Neural-network predictions (not simulated directly)

[ML-DFT (r2SCAN)] ZnHg2S3 (Fdd2, no. 43): mean lattice thermal conductivity with one isotope of each element at 300 K by the Boltzmann equation in r2SCAN = 0.58 W/(m K)
[ML-r2SCAN+rVV10] AuGaSe2 (I-42m, no. 121), for T = 300 K: isotopically pure lattice thermal conductivity = 3.5 W/(m K)
[ML-r2SCAN+U] Mg2Ta2Ti3B3O15 (R-3, no. 148), for T = 300 K: isotopically pure lattice thermal conductivity = 7.4 W/(m K)
[ML-r2SCAN+rVV10] SnSeS (R3m, no. 160), for T = 300 K: isotopically pure lattice thermal conductivity = 8.4 W/(m K)
[ML-DFT (r2SCAN)] BaBeSe2 (I-42d, no. 122): mean lattice thermal conductivity with one isotope of each element at 300 K by the Boltzmann equation in r2SCAN = 1.94 W/(m K)
[ML-DFT (r2SCAN)] Li3Y2ScSe6 (C2/m, no. 12), for T = 300 K: isotopically pure lattice thermal conductivity = 1.94 W/(m K)
[ML-r2SCAN+rVV10] Ba6Hf2TeSe12 (Pmn2_1, no. 31), for T = 300 K: isotopically pure lattice thermal conductivity = 0.61 W/(m K)
[ML-DFT (r2SCAN)] Zn3CdS4O12 (Pbca, no. 61), for T = 300 K: isotopically pure lattice thermal conductivity = 1.13 W/(m K)
[ML-DFT (r2SCAN)] zinc thioaluminate (I-42m, no. 121), for T = 300 K: isotopically pure lattice thermal conductivity = 18.1 W/(m K)
[ML-r2SCAN+U] RbVOF3 (Pbam, no. 55), for T = 300 K: isotopically pure lattice thermal conductivity = 1.23 W/(m K)
[ML-r2SCAN+rVV10] Li2PoO3 (P2/c, no. 13), for T = 300 K: isotopically pure lattice thermal conductivity = 2.98 W/(m K)
[ML-DFT (r2SCAN)] Sr2NaGaO2S2 (P3m1), at 300 K: isotopically pure lattice thermal conductivity = 4.1 W/(m K)
[ML-DFT (r2SCAN)] NaCuHfSe3 (Pnma, no. 62), for T = 300 K: isotopically pure lattice thermal conductivity = 1.22 W/(m K)
[ML-r2SCAN+rVV10] Ba3Ge2P4 (P21/c), at 300 K: isotopically pure lattice thermal conductivity = 2.65 W/(m K)
[ML-r2SCAN+rVV10] SrCa8As6 (R-3, no. 148), for T = 300 K: isotopically pure lattice thermal conductivity = 2.01 W/(m K)
[ML-DFT (r2SCAN)] CdSiO3 (Pnma), temperature: 300: mean lattice thermal conductivity with one isotope of each element at 300 K by the Boltzmann equation in r2SCAN = 6.5 W/(m K)